Estimated by a model fitted to DFT

Ni(111) (Fm-3m) on CaSe(100) (Fm-3m)
functional: ML-predicted r²SCAN+rVV10
remark: this method failed a lab check: work of separation
ideal work of separation: 1.28 J m-2

P21/m HfTe3(001) on Cmcm YGe3(010)
functional: ML-predicted r²SCAN+rVV10
ideal work of separation: 1.71 J m-2

PaIr₃(111) (Pm-3m) on Ta₂Si(112) (I4/mcm)
functional: ML-predicted r²SCAN+rVV10
ideal work of separation: 4.64 J m-2

Cr₃C₂(100) (Pnma) on AlP(110) (F-43m)
functional: ML-predicted r²SCAN+rVV10
remark: this method failed a lab check: work of separation
ideal work of separation: 2.74 J m-2

Sc₂C(0001) (P-3m1) on SrZnO₂(100) (Pnma)
functional: ML-predicted r²SCAN+rVV10
remark: this method failed a lab check: work of separation
ideal work of separation: 2.35 J m-2

Ti₃AlN(110) (Pm-3m) on Ba₂ZnN₂(001) (I4/mmm)
functional: ML-predicted r²SCAN+rVV10
remark: this method failed a lab check: work of separation
ideal work of separation: 2.53 J m-2

PdAs₂(100) (Pa-3) on LaOS(201) (Cmce)
functional: ML-predicted r²SCAN+rVV10
remark: this method failed a lab check: work of separation
ideal work of separation: 0.88 J m-2

TiTc(100) (Pm-3m) on CoAl(110) (Pm-3m)
functional: ML-predicted r²SCAN+rVV10
ideal work of separation: 4.21 J m-2

TaS₂(0001) (P6₃/mmc) on Y₅Ge₃(0001) (P6₃/mcm)
functional: ML-predicted r²SCAN+rVV10
ideal work of separation: 2.43 J m-2

F-43m CdTe(100) on I4/mmm Sr4As2O(001)
functional: ML-predicted r²SCAN+rVV10
ideal work of separation: 0.79 J m-2

Pnma YCrO3(110) on R-3c RhF3(01-12)
functional: ML-predicted r²SCAN+rVV10
ideal work of separation: 2.03 J m-2

TaTe₂(20-1) (C2/m) on Rb₂PbCl₆(111) (Fm-3m)
functional: ML-predicted r²SCAN+rVV10
remark: this method failed a lab check: work of separation
ideal work of separation: 0.26 J m-2

AgMg(110) bonded to Ti-terminated Ti₃SiC₂(0001)
functional: ML-predicted r²SCAN+rVV10
remark: this method has passed no lab check, and failed one on pairs that react
ideal work of separation: 3.04 J m-2

I41/a SrMoO4(101) on I222 Ag2BaSnSe4(001)
functional: ML-predicted r²SCAN+rVV10
ideal work of separation: 0.37 J m-2

NbP(001) (I4₁md) on K₂Se₃(010) (Cmc2₁)
functional: ML-predicted r²SCAN+rVV10
remark: this method failed a lab check: work of separation
ideal work of separation: 2.78 J m-2

In₄Te₃(010) (Pnnm) on ScPdSb(100) (F-43m)
functional: ML-predicted r²SCAN+rVV10
ideal work of separation: 0.74 J m-2

F-43m CdTe(100) on I4/mmm SnF4(001)
functional: ML-predicted r²SCAN+rVV10
ideal work of separation: 0.18 J m-2

Pd(001) bonded to B-terminated W₂B(001)
functional: ML-predicted r²SCAN+rVV10
remark: this method has passed no lab check, and failed one on pairs that react
ideal work of separation: 4.44 J m-2

P21212 Pd7Se4(010) on Pnma Ca2Si(001)
functional: ML-predicted r²SCAN+rVV10
remark: this method failed a lab check: work of separation
ideal work of separation: 2.22 J m-2

Co₂MnGe(100) (Fm-3m) on Rh(100) (Fm-3m)
functional: ML-predicted r²SCAN+rVV10
ideal work of separation: 5.1 J m-2

Ag(111) bonded to NaTaO₃(120)
functional: ML-predicted r²SCAN+rVV10
remark: this method failed a lab check: a work of adhesion's change between two substrates
ideal work of separation: 0.51 J m-2

DyH₂(111) (Fm-3m) on Ag(100) (Fm-3m)
functional: ML-predicted r²SCAN+rVV10
ideal work of separation: 1.71 J m-2

HfO₂(210) (Pca2₁) on AlN(11-20) (P6₃mc)
functional: ML-predicted r²SCAN+rVV10
ideal work of separation: 2.1 J m-2

SrTl(110) (Pm-3m) on SrTiO₃(100) (Pm-3m)
functional: ML-predicted r²SCAN+rVV10
remark: this method failed a lab check: work of separation
ideal work of separation: 1.64 J m-2

AuSn(10-11) (P6₃/mmc) on Mg₂Sn(111) (Fm-3m)
functional: ML-predicted r²SCAN+rVV10
remark: this method failed a lab check: work of separation
ideal work of separation: 1.37 J m-2

LaCu₂(10-11) (P6/mmm) on TaN(11-20) (P-6m2)
functional: ML-predicted r²SCAN+rVV10
ideal work of separation: 3.01 J m-2

DyH₂(111) (Fm-3m) on RuO₂(110) (P4₂/mnm)
functional: ML-predicted r²SCAN+rVV10
ideal work of separation: 3.81 J m-2

NdCd(111) (Pm-3m) on Mo₂C(010) (Pbcn)
functional: ML-predicted r²SCAN+rVV10
ideal work of separation: 3.49 J m-2

ScNi₂(111) (Fd-3m) on Ta₂Si(112) (I4/mcm)
functional: ML-predicted r²SCAN+rVV10
ideal work of separation: 4.97 J m-2

R-3 CaSnF6(01-12) on I41/amd TiO2(101)
functional: ML-predicted r²SCAN+rVV10
ideal work of separation: 0.67 J m-2

P4/mmm PdHg(110) on R-3m RbHoSe2(0001)
functional: ML-predicted r²SCAN+rVV10
remark: this method failed a lab check: work of separation
ideal work of separation: 0.36 J m-2

Ag(111) (Fm-3m) on ScNi₂(100) (Fd-3m)
functional: ML-predicted r²SCAN+rVV10
ideal work of separation: 2.68 J m-2